ML estimates (not first-principles results):

When orthorhombic AgZnMoO3(OH) [Cmm2, #35] is calculated with ML-r2SCAN, the maximum longitudinal piezoelectric coefficient d33* is 7 pC/N.

We ran ML-r2SCAN+rVV10 and r2SCAN on rhombohedral CdBSbTe [R3m, #160] and found that its maximum longitudinal piezoelectric coefficient d33* is 1 pC/N.

When monoclinic C7H12O4 [C2, #5] is calculated with ML-r2SCAN+rVV10 and r2SCAN, the maximum longitudinal piezoelectric coefficient d33* is 7 pC/N.

We ran ML-r2SCAN on Na2YCoGe2N2O5 [P21] and found that its maximum longitudinal piezoelectric coefficient d33* is 8 pC/N.

When InZrSbO6 [P42nm] is calculated with ML-r2SCAN, the maximum longitudinal piezoelectric coefficient d33* is 1 pC/N.

We ran ML-r2SCAN+rVV10 and r2SCAN on orthorhombic Y3AlSe6 [Cmc21, #36] and found that its maximum longitudinal piezoelectric coefficient d33* is 1 pC/N.

We ran ML-r2SCAN on Ca3Sr9Al4O16F4 [P422] and found that its maximum longitudinal piezoelectric coefficient d33* is 0 pC/N.

We ran ML-r2SCAN on monoclinic CdBeSe2 [Cm, #8] and found that its maximum longitudinal piezoelectric coefficient d33* is 2 pC/N.

We ran ML-r2SCAN and HSE06 on cubic PbZn26S27 [F-43m, #216] and found that its maximum longitudinal piezoelectric coefficient d33* is 2 pC/N.

When HgBe2Se3 [Cc] is calculated with ML-r2SCAN+rVV10 and r2SCAN, the maximum longitudinal piezoelectric coefficient d33* is 2 pC/N.

When monoclinic SmY3V4O16 [P21, #4] is calculated with ML-r2SCAN, the maximum longitudinal piezoelectric coefficient d33* is 1 pC/N.

We ran ML-r2SCAN+rVV10 and r2SCAN on monoclinic LiCuGa2P2S2 [C2, #5] and found that its maximum longitudinal piezoelectric coefficient d33* is 2 pC/N.

We ran ML-r2SCAN+U and HSE06 on monoclinic Ru3B7O14 [Cc, #9] and found that its maximum longitudinal piezoelectric coefficient d33* is 1 pC/N.

When orthorhombic Ba2ScGaS5 [Cmc21, #36] is calculated with ML-r2SCAN+rVV10 and r2SCAN, the maximum longitudinal piezoelectric coefficient d33* is 3 pC/N.

We ran ML-r2SCAN+rVV10 and r2SCAN on orthorhombic Au2O(SO3)2 [Pba2, #32] and found that its maximum longitudinal piezoelectric coefficient d33* is 8 pC/N.

When GaAlS3 [P-43m] is calculated with ML-r2SCAN+rVV10 and r2SCAN, the maximum longitudinal piezoelectric coefficient d33* is 2 pC/N.